1. glassy Al23.9Ti7.8Si5.6O62.7: ML-r²SCAN (remark: a learned potential made the glass) ε(0) 10.2